Values estimated by a neural network for real and hypothetical materials:

compound	space group	case	method	remark	(0/1-) charge transition level above the VBM [eV]
BiCu5S4	Pmmn	Mg_Cu	ML-r2SCAN+rVV10 with HSE06 band edges	further charges may be stable	0.7
Rb3LiSi4	Pnma	Rb vacancy	ML-r2SCAN with HSE06 band edges	further charges may be stable	0.3
Be2P2O7	P2/c	interstitial O	ML-r2SCAN with HSE06 band edges	further charges may be stable	3.6
Sr2TaN3	C2/c	W on Ta's site	ML-hybrid DFT (HSE06)	further charges may be stable	3.2
GaAlO3	Pna21	N on O's site	ML-r2SCAN with HSE06 band edges	further charges may be stable	2.0
Ag2GaAsO4	P1	Ga_As	ML-r2SCAN with HSE06 band edges	further charges may be stable	1.6
α-Ge3N4	-	Ga_Ge	ML-hybrid DFT (HSE06)	further charges may be stable	0.8
In3GaAs4	P-43m	Co_In	ML-r2SCAN+rVV10 with HSE06 band edges	further charges may be stable	0.2
RbCaSiO3(OH)	P2_1	Rb_Ca	ML-r2SCAN with HSE06 band edges	further charges may be stable	1.7
Ga2Si2O7	C2/c	N on O's site	ML-r2SCAN with HSE06 band edges	further charges may be stable	3.0
Zn3O(SeO4)2	P21/m	Li on Zn's site	ML-hybrid DFT (HSE06)	further charges may be stable	0.6
Si2Bi2Mo2P4Se3S2	Cm	Sb_P	ML-r2SCAN with HSE06 band edges	further charges may be stable	1.0
CdAl4As4Se	R3m	Mg_Al	ML-hybrid DFT (HSE06)	further charges may be stable	0.1
In2TeS2	Cc	In vacancy	ML-r2SCAN+rVV10 with HSE06 band edges	further charges may be stable	0.8
Ca2MgCrN4	Pmn2_1	N_Cr	ML-r2SCAN with HSE06 band edges	further charges may be stable	2.0
Sc3AgSiS7	P6_3	Si_S	ML-r2SCAN with HSE06 band edges	further charges may be stable	1.7